formula, space group, case, method, remark, result
AlMg2Sm3, P-3m1, -, ML-r²SCAN, -, unscreened plasma frequency 2.73 eV
Sc2O3, Ia-3, "point defect V_Sc, optimal growth conditions for forming the defect", ML-r2SCAN with HSE06 band edges, further charges may be stable, formation energy with the Fermi level at midgap 2.19 eV
film of Cu3Au(111) on S-terminated Ti2SC(0001) (211 MAX type), -, -, ML-r2SCAN+rVV10, this method failed a lab check, ideal work of separation (W_sep) 1.73 J m-2
Hf4Ca3BaO12(010) surface, Pm, -, ML-r²SCAN, -, γ_surf 1.31 J m-2
"Al0.25Ga0.75As0.4375P0.5625/AlP0.875As0.125 heterostructure, (001) orientation, at the in-plane lattice constant of GaAs", -, -, ML-HSE06 + spin-orbit coupling, this method failed a lab check, CBO (second layer relative to the first layer) -0.48 eV
amorphous Hf0.8Zr0.2O1.22N0.52 on GaN, -, -, ML-r2SCAN with hybrid band edges, a learned potential made the glass; this method failed a lab check, electron tunneling barrier 0.97 eV
WHo6N6F6, R-3, -, ML-r²SCAN, without LO-TO splitting, top zone-centre optical mode 818 1/cm
Sn3Ca9O2, P4/mmm, -, ML-r2SCANh, without LO-TO splitting, top zone-centre optical mode 373 1/cm
amorphous Se0.6Ge0.29Te0.11, -, -, ML-r2SCAN+rVV10, a learned potential made the glass, ΔEf -0.15 eV/atom
"crystalline V3Ru gate electrode on a-ZrO2, with 2 O/nm² at the interface", -, -, ML-r²SCAN, a learned potential made the glass, work of separation with slabs frozen at the interface geometry 3.62 J m-2
AuGa3Ge2, P-3m1, -, ML-r²SCAN, -, estimated energy gap 0.00 eV
Sn2NiO5, C2/c, -, ML-r2SCAN+U and HSE06, -, static dielectric constant κ 10.9
H18C23N4O6(10-10) surface, P321, -, ML-r2SCAN+rVV10, -, γ_surf 0.14 J m-2
amorphous Si42Al38Sc20 oxynitride with 20% N, -, -, ML-HSE06, a learned potential made the glass, estimated bandgap with tail states 4.44 eV
Zn3Rh4In, R-3m, -, ML-r²SCAN, -, B0 189 GPa
RhO2/GaAs(001) contact, -, -, ML-r2SCAN with HSE06 band edges, this method failed a lab check, Ec − EF at the interface 1.10 eV
a-La0.7Al0.3O0.91N0.39 in contact with 1L MoTe2, -, -, ML-r2SCAN with hybrid band edges, a learned potential made the glass; this method failed a lab check, electron tunneling barrier 2.26 eV
Y3Ge2Si(332) surface, I4/mcm, -, ML-r²SCAN, -, γ_surf 1.10 J m-2
CdSe, P6_3mc, point defect Sb_Se, ML-r2SCAN+rVV10 with HSE06 band edges, further charges may be stable, (-/0) acceptor level above the valence band 0.83 eV
InSr2AsSe5(100) surface, Cmc2_1, from the bulk band edges, ML-HSE06, -, E_vac − E_VBM 5.02 eV
SnHg3O2F6, P-3m1, -, ML-HSE06, -, estimated energy gap 3.41 eV
C15H12Hf2O3, P21, -, ML-r2SCAN+rVV10, -, hole effective mass 7.9 m_0
W, Im-3m, Ru as a dilute alloying solute, ML-r²SCAN, -, ΔH_sol (elemental solute reference) 0.86 eV
amorphous Co43B22Hf30Si5, -, -, ML-r²SCAN, a learned potential made the glass, material density 10.94 g/cm3